# Predictions of a model fitted to DFT for real and hypothetical materials (not simulated directly)

With ML-HSE06, we obtain for K3Ni2F7 (space group I4/mmm) a predicted least direct gap of 6.45 eV.